Approximate values: calculated results with some random noise added.

When an Ag (100) contact to 1L MoSSe (Se side down) is treated with approximate r2SCAN+rVV10, the work per unit area to rigidly separate the interface is 1.07 J/m².
The work per unit area to rigidly separate the interface obtained with approximate r2SCAN+rVV10 for a RuAl (110) contact to 1L HfS₂ (remark: the sheet didn't stay whole) is 2.3 J/m².
Next is a Ti (10-10) contact to 1L GaSe (remark: the sheet didn't stay whole), where approximate r2SCAN+rVV10 puts the work per unit area to rigidly separate the interface at 6.10 J/m².
Result for amorphous HfO₂ with a Pb₃Zr overlayer (remark: a learned potential made the glass), approximate r²SCAN level, unrelaxed Wad: 1.2 J/m².
Within the approximate r²SCAN approximation, the unrelaxed Wad for amorphous HfO₂ with an Ir₃Mo overlayer (remark: a learned potential made the glass) takes the value about 2.17 J/m².
Based on approximate r²SCAN, the unrelaxed Wad for amorphous Al₂O₃ with a largely disordered Sr₃Mo overlayer, interfacial oxygen 4.5 nm⁻² (remark: a learned potential made the glass) is estimated at 2.77 J/m².
Density functional theory with approximate r2SCAN+rVV10 puts the work per unit area to rigidly separate the interface for a ZrSiTe contact to 1L SnS₂ at 0.10 J/m².
For a system consisting of amorphous SiO₂ with a Mn₃Ni overlayer (remark: a learned potential made the glass), the approximate r²SCAN unrelaxed Wad is about 1.34 J/m².
Result for amorphous ZrO₂ with a crystalline Ti₃ScN₄ overlayer, interfacial oxygen 7 nm⁻² (remark: a learned potential made the glass), approximate r²SCAN level, unrelaxed Wad: about 4.3 J/m².
Property: work per unit area to rigidly separate the interface; system: monolayer MoS2 on Nb(110); approximate r2SCAN+rVV10 value: about 2.43 J/m².
Evaluating the work per unit area to rigidly separate the interface for an Au (110) contact to 1L ZrNCl with approximate r2SCAN+rVV10 gives about 0.1 J/m².
For amorphous Al₂O₃ with a Sb₃Ir overlayer (remark: a learned potential made the glass), the approximate r²SCAN unrelaxed Wad is about 0.38 J/m².
In the approximate r2SCAN+rVV10 description of monolayer SnS on Sn(101), the work per unit area to rigidly separate the interface is about 0.82 J/m².
Entry for monolayer PbI2 on Mo(111): approximate r2SCAN+rVV10 work per unit area to rigidly separate the interface = 0.7 J/m².
